Predictions of a model fitted to DFT for real and hypothetical materials (not calculations).

amorphous BLaO3 on Ge | ML-r2SCAN with hybrid band edges (remark: a learned potential made the glass; this method failed a lab check) | electron barrier 3.5 eV
aluminum(111)/Ta-terminated ε-Fe2N-type ditantalum nitride (0001) | ML-r2SCAN+rVV10 (remark: this method failed a lab check) | work of separation 4.3 J/m²
tetragonal CuBSe2(101)/orthorhombic lanthanum gallate (100) junction | ML-r2SCAN+rVV10 (remark: this method failed a lab check) | work of separation 1.1 J/m²
KNb3TeWO12 (P1, triclinic) | ML-r2SCANh | energy of formation -2.4 eV per atom
PbAgCrSe3 (P21/m, monoclinic) | ML-r²SCAN | hole mass 0.7 m_e
amorphous Mg0.66La0.2Hf0.14O0.496N0.496 | ML-r²SCAN (remark: a learned potential made the glass) | static dielectric constant 18
AlGaN2(10-10)–ditantalum boride interface | ML-r2SCAN with HSE06 band edges (remark: this method failed a lab check) | electron barrier 1.5 eV
rhombohedral RbYS2(10-11) deposited on sulvanite-type copper tantalum telluride (110) | ML-r2SCAN+rVV10 with HSE06 band edges | valence offset (film less substrate) -1.4 eV
Mg2GeS4 (Pnma, orthorhombic), fluorine incorporated on the sulfur sublattice (F_S) | an ML model of the study of a defect (r2SCAN, against HSE06's band edges) (remark: further charges may be stable) | defect's formation energy in mid-gap, under the growth that favours it 1.5 eV
zinc in platinum at 500 K | ML-r²SCAN | free energy of segregation to grain boundaries 0.0 eV
amorphous Si0.95Y0.05O1.72N0.17 | ML-HSE06 (remark: a learned potential made the glass) | predicted gap with tail states 5.2 eV
In0.5625Ga0.4375As/GaAs on Ge(110) | ML-HSE06+SOC (remark: this method failed a lab check) | electron barrier from the first layer into the second 0.3 eV